# Values estimated by a neural network for materials that may not exist (not simulated directly)

compound  space group  method  electron effective mass me* along the c direction [m0]
rhombohedral Hg4SrF10  R-3c  ML-r²SCAN  0.44
rhombohedral lead nickel vanadate  R-3  ML-r²SCAN+U  11.7
monoclinic ZrCd2O4  C2/m  ML-r²SCAN  0.37
BaGa2Sb2  Pnma  ML-r²SCAN+rVV10  0.46
orthorhombic UNa2O2F4  Cmm2  ML-r²SCAN  29
ZrCdGa2SeSI8  Ibam  ML-r²SCAN+rVV10  1.40
triclinic Cu8PN3F4  P-1  ML-r²SCAN  1.25
Sr5Bi3F  R3m  ML-r²SCAN+rVV10  0.106
SmGaO3  P1  ML-r²SCAN  0.41
orthorhombic Sc2Lu4Ba3Se12  P21212  ML-r²SCAN  0.73
orthorhombic ZrMnO3  Pmma  ML-r²SCAN+U  1.10
trigonal ZnYCsBr6  P312  ML-r²SCAN+U+rVV10  1.08